Machine-learning estimates, not calculations

Q: What does ML-estimated HSE06 give for a single Ca atom replacing Si directly beside Sn substituting for Si in β-Si3N4?
A: The binding energy of the complex formed via Ca_Si(0) + Sn_Si(0) → Ca_Si–Sn_Si(0) is 0.37 eV.

Q: What does ML-estimated HSE06 give for the first-neighbour pair formed by Sr on the Zr sublattice and an extra O atom between lattice sites in monoclinic ZrO2?
A: The binding energy of the +1 complex is 1.37 eV.

Q: What does ML-HSE06 give for the As_Si-Sr_Si complex in SiGe, ordered as zinc blende (the real alloy is random)?
A: The binding energy (attraction positive) for As_Si(+1) + Sr_Si(-2) → As_Si–Sr_Si(-1) is 0.61 eV.

Q: What does surrogate HSE06 give for the first-neighbour pair formed by the Fe-on-Al substitution and P at a site normally held by N in wurtzite AlN (P63mc)?
A: The pair binding energy at total charge +3 is 1.03 eV.

Task: estimate the ML-estimated HSE06 result for a nearest-neighbor pair of a V_O vacancy and substitutional aluminum on the hafnium sublattice in hafnon, HfSiO4.
Answer: binding energy for Al_Hf(0) + v_O(+2) → Al_Hf–v_O(+2) 1.01 eV

Task: estimate the ML-HSE06 result for Be at a site normally held by Si as a nearest neighbour of Cl on the Si sublattice in 4H-SiC.
Answer: binding energy (positive if they attract) (Be_Si(-1) + Cl_Si(+3) → Be_Si–Cl_Si(+2)) 1.7 eV

Q: What does ML-predicted HSE06 give for the In_La-Be_i pair in rhombohedral LaAlO3 (R-3c)?
A: The binding energy of the pair in charge state +2 is 0.51 eV.

Q: What does surrogate HSE06 give for the As_O-N_i pair in α-Al2O3?
A: The reaction energy gain for As_O(+2) + N_i(+1) → As_O–N_i(+3) is 1.48 eV.

Q: What does ML-predicted HSE06 give for Te substituting for N beside a P_Si substitution in orthorhombic Si2N2O?
A: The neutral binding energy is 3.85 eV.

Q: What does estimated HSE06 give for an interstitial Be atom directly beside an interstitial O atom in polar orthorhombic HfO2?
A: The binding energy for E_F pinned at mid-gap is 1.31 eV.

Task: estimate the ML-HSE06 result for a complex of W on the In sublattice and Se at a site normally held by As at nearest-neighbour separation in In0.5Ga0.5As, with In and Ga in alternate (001) planes (the real alloy is mostly random).
Answer: neutral-state association energy -0.03 eV

Q: What does ML-estimated HSE06 give for the Cl_O-H_i pair in rutile GeO2?
A: The binding energy at E_F = the valence band's top is -0.22 eV.